Estimated by a model fitted to DFT

According to estimated r²SCAN+rVV10, a cubic ScS(100)/tetragonal Sr2ZnN2(001) stack (remark: this method failed a lab check: work of separation) has an interfacial work of separation of 2.15 J m⁻².

According to estimated r²SCAN+rVV10, a trigonal V6C5(0001)/hexagonal CdSe(0001)B stack (remark: this method failed a lab check: work of separation) has an interfacial work of separation of 1.65 J m⁻².

According to estimated r²SCAN+rVV10, a cubic LaRh2(110)/tetragonal TiGa3(001) stack has an interfacial work of separation of 3.38 J m⁻².

At the estimated r²SCAN+rVV10 level, a hexagonal Ti(10-10)/cubic Pt(110) stack shows an interfacial work of separation of 6.94 J m⁻².

At the estimated r²SCAN+rVV10 level, a cubic LiH(100)/tetragonal SnO(001) stack shows an interfacial work of separation of 0.23 J m⁻².

According to estimated r²SCAN+rVV10, a trigonal Ta2C(01-11)/tetragonal TiAl(001) stack has an interfacial work of separation of 4.34 J m⁻².

According to estimated r²SCAN+rVV10, a trigonal SrMg2N2(0001)/cubic Cs2ZrCl6(111) stack has an interfacial work of separation of 0.34 J m⁻².

At the estimated r²SCAN+rVV10 level, a cubic MgPd(111)/cubic NdCd(100) stack shows an interfacial work of separation of 2.8 J m⁻².